According to ML-r2SCAN+U, K<sub>3</sub>MoO<sub>5</sub> in No. 140 has an energy of formation of -1.92 eV per atom.
At the ML-r2SCAN+rVV10 with HSE06 band edges level, Zn(0001) on Li3PO4(110) (lithiophosphate structure) shows an electron barrier of 4.59 eV.